Calculated results with some random noise added

* w-AlN, Y–Zr complex (YAl–ZrAl): approximate DFT-HSE06 (0/−) charge transition level above the VBM 4.9 eV
* alpha-Al2O3, Ca–Ge complex (CaAl–GeAl): approximate DFT-HSE06 (0/2−) charge transition level above the VBM 5.73 eV
* β-Ga2O3 (space group C2/m), Zr on Ga's site next to a vacancy of O: approximate DFT-HSE06 (remark: Zr_Ga–v_O(+3) has rearranged away from the named sites) (3+/+) charge transition level above the VBM 2.48 eV
* low quartz (SiO2), F–P complex (FO–PSi): approximate DFT-HSE06 (remark: F_O–P_Si(+2) may not be converged) (2+/0) charge transition level above the VBM 3.03 eV
* diamond cubic Si (space group Fd-3m), vacancy of Si next to interstitial F: approximate DFT-HSE06 (+/0) charge transition level above the VBM 0.3 eV
* ferroelectric orthorhombic HfO2, Al–La complex (AlHf–LaHf): approximate DFT-HSE06 (remark: the host may rearrange around Al_Hf–La_Hf(0)) (0/2−) charge transition level above the VBM 1.91 eV
* h-BN (space group P63/mmc), Mg on B's site next to a vacancy of B: approximate DFT-HSE06 (remark: Mg_B–v_B(+1) can rearrange into a lower defect; Mg_B–v_B(0) can rearrange into a lower defect; Mg_B–v_B(0) has rearranged away from the named sites; Mg_B–v_B can rearrange into a lower defect) (+/0) charge transition level above the VBM 1.25 eV
* ordered Hf0.5Zr0.5O2 (space group No. 7), N–Ta complex (NO–TaHf), an ordered alloy: approximate DFT-HSE06 (2+/0) charge transition level above the VBM 1.85 eV
* InGaZnO4 (space group P2/m), W on In's site next to a vacancy of Ga, an ordered alloy: approximate DFT-HSE06 (remark: W_In–v_Ga can rearrange into a lower defect) (2+/+) charge transition level above the VBM 0.86 eV
* cubic diamond (C), B–Si complex (BC–SiC): approximate DFT-HSE06 (+/0) charge transition level above the VBM 0.22 eV
* 4H-SiC (space group P63mc), P on Si's site next to interstitial O: approximate DFT-HSE06 (remark: at or just beyond a band edge in HSE06) (2+/+) charge transition level above the VBM -0.07 eV
* wurtzite GaN (space group No. 186), Sc–vacancy complex (ScGa–VN): approximate DFT-HSE06 (+/0) charge transition level above the VBM 2.58 eV
* β-Si3N4, P–Ti complex (PSi–TiSi): approximate DFT-HSE06 (+/0) charge transition level above the VBM 2.79 eV
* monoclinic ZrO2 (space group No. 14), Al–N complex (AlZr–NO): approximate DFT-HSE06 (remark: the host may rearrange around Al_Zr–N_O(0)) (0/2−) charge transition level above the VBM 2.45 eV
* zircon-type HfSiO4, Si–H complex (Si_Hf–H_i): approximate DFT-HSE06 (remark: some electrons of Si_Hf–H_i(-3) may be the host's own) (−/3−) charge transition level above the VBM 6.58 eV